According to ML-r2SCAN+rVV10, the Hf(0001)–Y-ended aluminium diboride-type YB2(0001) interface has a film–substrate separation of 2.93 Å.
According to ML-r2SCAN+U shifted to the HSE06 gap, CaFeOF4 [Fdd2] has a predicted absorption onset relative to the band gap of 0.055 eV.